Surrogate-model predictions

| Compound | Space group | Case | Functional | Remark | Result |
|---|---|---|---|---|---|
| monoclinic ZrO2 | P21/c | one Cu atom in an interstitial position as a nearest neighbour of a single O interstitial | ML-HSE06 | shallow levels aren't counted | ε(0/-1) above the valence band maximum 2.87 eV |
| wurtzite GaN | - | first-neighbour pair formed by substitutional Y on the Ga site and interstitial N | estimated HSE06 | - | fixed-charge binding energy for Y_Ga(0) + N_i(-1) → Y_Ga–N_i(-1) 0.52 eV |
| 4H-SiC | - | nearest-neighbour configuration of Ag occupying one C site and the Be interstitial | ML-estimated HSE06 | - | binding energy (Fermi level at the conduction band's bottom) 1.68 eV |
| BAs | - | Si(i) in the +4 charge state, zinc-blende | ML-estimated r2SCAN | - | rate-limiting migration barrier 2.57 eV |
| diamond | - | Fe_i defect adjacent to Zn at a site normally held by C | ML-HSE06 | - | binding energy (positive if they attract) (Zn_C(0) + Fe_i(+1) → Zn_C–Fe_i(+1)) 3.65 eV |
| monoclinic HfO2 | - | single F interstitial paired with Na occupying one Hf site at nearest-neighbour distance | ML-HSE06 | - | fixed-charge binding energy (q = -1) 1.61 eV |
| c-Si | - | Bi replacing a Si atom next to a Cu atom at an interstitial site | ML-predicted HSE06 | - | charge-conserving binding energy for Bi_Si(+1) + Cu_i(+1) → Bi_Si–Cu_i(+2) -0.39 eV |
| cubic BN | - | interstitial Pt, q = +2 | estimated HSE06 | - | migration enthalpy 2.36 eV |
| wurtzite AlN | - | N vacancy in the first coordination shell of substitutional As on the Al site | ML-predicted HSE06 | - | fixed-charge binding energy for As_Al(-1) + v_N(-1) → As_Al–v_N(-2) 3.54 eV |
| bixbyite Y2O3 | - | interstitial Cu and S substituting for O side by side | estimated HSE06 | shallow levels aren't counted | ε(+2/+1) measured down from the conduction band edge 3.58 eV |
| theta-Al2O3 | C2/m | interstitial Na next to substitutional F on the O site | ML-HSE06 | - | association energy for F_O(-1) + Na_i(+1) → F_O–Na_i(0) 1.43 eV |
| hexagonal La2O3 | P-3m1 | Cl on O's site next to interstitial H | ML-estimated HSE06 | shallow levels aren't counted | ε(0/-1) referenced to the valence band edge 5.05 eV |
| β-Ga2O3 | - | extra, interstitial nitrogen atom beside substitutional nitrogen on the oxygen sublattice | ML-predicted HSE06 | shallow levels aren't counted | +4/+3 thermodynamic level (from VBM) 0.69 eV |
| Hf0.5Zr0.5O2 in hafnia's polar orthorhombic form, with Hf and Zr in alternate (001) planes | - | complex of a Sc atom occupying a Hf site and Si in place of one Zr atom | ML-HSE06 | shallow levels aren't counted | transition level above valence band (+1/0) 0.75 eV |
| bixbyite In2O3 | - | Mo on In's site next to Ni on In's site | ML-HSE06 | shallow levels aren't counted | transition level below conduction band (+2/+1) 0.62 eV |
| wurtzite BeO | P63mc | B_Be substitutional defect adjacent to the Co interstitial | ML-estimated HSE06 | - | pair binding energy for a Fermi level at the conduction band's bottom 0.58 eV |
| cubic GaAs | - | one Sn atom in place of a host Ga atom and one Zr atom in place of a host Ga atom side by side | ML-predicted HSE06 | - | binding energy (positive if they attract) (Sn_Ga(+1) + Zr_Ga(+1) → Sn_Ga–Zr_Ga(+2)) -0.27 eV |
| zinc-blende GaP | - | nearest-neighbour pair of one Cd atom in place of a host Ga atom and interstitial Li | estimated HSE06 | - | energy released by the reaction Cd_Ga(-1) + Li_i(+1) → Cd_Ga–Li_i(0) 0.52 eV |
| InGaZnO4 | P2/m | Ca at a Ga site next to the Zn vacancy, an ordered alloy | estimated HSE06 | shallow levels aren't counted | transition level for -2/-3 relative to the VBM 1.75 eV |
| beta-Si3N4 | - | first-neighbour pair formed by the As_Si substitutional defect and the Lu-on-Si substitution | ML-estimated HSE06 | - | complex binding energy, As_Si(+1) + Lu_Si(0) → As_Si–Lu_Si(+1) 0.38 eV |
| alpha-quartz SiO2 | - | nearest-neighbor pair of rhenium at a silicon site and magnesium in place of one silicon atom | ML-estimated HSE06 | - | association energy for Mg_Si(0) + Re_Si(+2) → Mg_Si–Re_Si(+2) 2.1 eV |
| zircon, ZrSiO4 | - | Mg at a Si site paired with Sn in place of one Zr atom | surrogate HSE06 | shallow levels aren't counted | depth of the -2/-4 level below the CBM 0.73 eV |